crystal  space group  method  result
SrCdNiF₆  Pm, No. 6  ML-r²SCAN+U and HSE06  ionic permittivity 6.5
Sr₃As₂P  P-62m, No. 189  ML-r²SCAN+rVV10 and r²SCAN  largest thickness coupling k2 0.06 %